Estimates for ideal, clean interfaces

With ML-r²SCAN+rVV10, we obtain for Ge(110) on top of AgLaOS(001) a work of separation of 1.29 J/m².
With ML-r²SCAN+rVV10, we obtain for Fe(111) on top of InS(010) (remark: this method failed a lab check: work of separation) a work of separation of 2.51 J/m².
With ML-r²SCAN+rVV10, we obtain for Pd3Sn(111) on top of Ti(10-11) a work of separation of 3.96 J/m².
Calculations on P42/mnm Ti2N(110) on Immm Na2PtO2(011) with ML-r²SCAN+rVV10 (remark: this method failed a lab check: work of separation) yield a work of separation of 1.61 J/m².
Calculations on FeAl3Si2(001) on top of V(100) with ML-r²SCAN+rVV10 yield a work of separation of 4.45 J/m².
Calculations on Sr(001)/S-terminated Ti2SC(0001) (211 MAX type) with ML-r²SCAN+rVV10 (remark: this method has passed no lab check, and failed one on pairs that react) yield a work of separation of 2.29 J/m².
Calculations on Li(110)/MgCO3(10−14) (calcite type) with ML-r²SCAN+rVV10 (remark: this method failed a lab check: a work of adhesion's change between two substrates) yield a work of separation of 0.74 J/m².
With ML-r²SCAN+rVV10, we obtain for Mn2Au(001) on top of SrTiO3(110) (remark: this method failed a lab check: work of separation) a work of separation of 1.7 J/m².
With ML-r²SCAN+rVV10, we obtain for hexagonal Co(10-10) on top of CaO(100) (remark: this method failed a lab check: work of separation) a work of separation of 1.08 J/m².
With ML-r²SCAN+rVV10, we obtain for Ca(001) on Nb-ended Nb2AlC(0001) (211 MAX structure) (remark: this method has passed no lab check, and failed one on pairs that react) a work of separation of 2.23 J/m².
With ML-r²SCAN+rVV10, we obtain for Mg2Ge(110) on top of HfSe3(101) a work of separation of 1.23 J/m².
Calculations on C2/c Nb2O5(100) on R-3m Al4C3(0001) with ML-r²SCAN+rVV10 yield a work of separation of 1.3 J/m².
Calculations on Ti(10-10) on top of Ba2ZnAs2(010) with ML-r²SCAN+rVV10 (remark: this method failed a lab check: work of separation) yield a work of separation of 1.44 J/m².
With ML-r²SCAN+rVV10, we obtain for Fm-3m Pt(111) on Cmcm TaB(010) a work of separation of 5.98 J/m².
Calculations on AgTaF6(001) on top of AlGaN2(010) [wurtzite (10-10)] with ML-r²SCAN+rVV10 yield a work of separation of 1.06 J/m².
Calculations on Fm-3m Au(110) on P-43m Cu3NbSe4(110) with ML-r²SCAN+rVV10 (remark: this method failed a lab check: work of separation) yield a work of separation of 1.15 J/m².
Calculations on YbSi2(11-20) on top of Nb4N5(001) with ML-r²SCAN+rVV10 yield a work of separation of 1.63 J/m².
With ML-r²SCAN+rVV10, we obtain for TaN(11-20) [P-6m2] on top of MnPt(110) a work of separation of 3.53 J/m².
Calculations on F-43m AlAs(111)B on I4122 CdAs2(100) with ML-r²SCAN+rVV10 yield a work of separation of 1.21 J/m².
With ML-r²SCAN+rVV10, we obtain for CuZn(110)/WSi2(101) (molybdenum disilicide type) (remark: this method has passed no lab check, and failed one on pairs that react) a work of separation of 2.9 J/m².
Calculations on HfSi(210) on top of Nb3Si(100) with ML-r²SCAN+rVV10 yield a work of separation of 3.7 J/m².
With ML-r²SCAN+rVV10, we obtain for Pm-3m VTc(110) on P4/nmm LaCuOSe(101) (remark: this method failed a lab check: work of separation) a work of separation of 2.04 J/m².
With ML-r²SCAN+rVV10, we obtain for HoRh(111) on top of MnGa(001) a work of separation of 3.51 J/m².
Calculations on HfB2(11-20) on top of V(100) with ML-r²SCAN+rVV10 yield a work of separation of 5.18 J/m².
Calculations on Cu(001) on MoSi-ended Mo3Si(001) (A15 structure) with ML-r²SCAN+rVV10 (remark: this method has passed no lab check, and failed one on pairs that react) yield a work of separation of 3.4 J/m².
With ML-r²SCAN+rVV10, we obtain for P42/mnm ZnSb2O6(100) on Fm-3m PbS(100) a work of separation of 0.6 J/m².
With ML-r²SCAN+rVV10, we obtain for Ni3N(0001) on top of Li2S(110) (remark: this method failed a lab check: work of separation) a work of separation of 1.41 J/m².
With ML-r²SCAN+rVV10, we obtain for VTc(100) on top of ScPt3(100) a work of separation of 5.32 J/m².
With ML-r²SCAN+rVV10, we obtain for SrO2(001) on top of SnO(001) a work of separation of 0.25 J/m².
With ML-r²SCAN+rVV10, we obtain for YPt3(110) on top of LiI(100) (remark: this method failed a lab check: work of separation) a work of separation of 1.14 J/m².
With ML-r²SCAN+rVV10, we obtain for ZrGe2(010) on top of Cu2SnTe3(101) a work of separation of 1.46 J/m².
With ML-r²SCAN+rVV10, we obtain for NdCd(100) on top of cubic TaN(100) a work of separation of 2 J/m².